Within ML-r²SCAN+rVV10, Ti0.44Hf0.42Mg0.14O1.86 glass (remark: a learned potential made the glass) is found to have an E-modulus of 134 GPa.

tetragonal BaCuGa2In [I-4m2] was studied in ML-DFT-r2SCAN, where its predicted bandgap energy equals 0.0 eV.

Within ML-DFT-r2SCAN, crystalline IrPt on amorphous HfSiO4 (remark: a learned potential made the glass; this method failed a lab check) is found to have an effective work function (EWF) of 5.6 eV.

Within ML-DFT-r2SCAN, Sr2CaWN4 [Fddd] is found to have a static k value of 17.

Within ML-r²SCAN with HSE06's shift, Se0.51As0.31Te0.11S0.07 glass (remark: a learned potential made the glass; this method failed a lab check) is found to have a predicted optical gap E_opt from Tauc extrapolation of 1.3 eV.

Within ML-r²SCAN+rVV10, Se0.6As0.34Te0.06 glass (remark: a learned potential made the glass) is found to have a formation energy per atom of 0.0 eV per atom.

Within ML-DFT-r2SCAN, tetragonal Rh2PdIn4(2 1 3) surface [I4/mmm] is found to have a vacuum work function of 4.3 eV.

the CaZrO3/PbHf0.5Ti0.5O3 heterojunction, strained to SrSnO3 (001) was studied in an ML model of a dielectric-dependent hybrid with spin–orbit coupling (remark: this method failed a lab check), where its conduction band lineup (PbHf0.5Ti0.5O3 measured from CaZrO3) equals -1.6 eV.

The (001) surface of MgY2O4 [Pnma] (from the bulk band edges) was studied in ML-DFT-HSE06, where its VBM depth below vacuum equals 7.1 eV.

Within ML-r²SCAN+rVV10, amorphous Ba69Si17Ca14 oxynitride with 17% N (remark: a learned potential made the glass) is found to have a formation energy per atom of -2.6 eV per atom.

a-(B₂O₃)₀.₂₉₅(SiO₂)₀.₄₈₅(K₂O)₀.₁₅₉(Al₂O₃)₀.₀₆₁ was studied in ML-r²SCAN with HSE06's shift (remark: a learned potential made the glass; this method failed a lab check), where its predicted optical gap E_opt from Tauc extrapolation equals 6.9 eV.

Within ML-DFT-r2SCAN, trigonal MgAuP [P3m1] is found to have a predicted bandgap energy of 0.0 eV.

Within ML-r²SCAN+rVV10, Te0.6Ga0.26Sb0.14 glass (remark: a learned potential made the glass) is found to have a formation energy per atom of -0.2 eV per atom.

Va_Si migration in orthorhombic VSi2 [Cmcm] (path: the easiest) was studied in ML-r²SCAN on a learned potential's paths, where its diffusion energy barrier equals 0.4 eV.

trigonal Rb2Pu(PO4)2 [P-3] was studied in ML-r²SCAN+U, where its bulk modulus B0 equals 43 GPa.

Si-N-C glass (43 at.% N and 10 at.% C, balance Si, mass density 3.084 g cm⁻³) was studied in ML-DFT-r2SCAN (remark: a learned potential made the glass), where its static relative permittivity equals 10.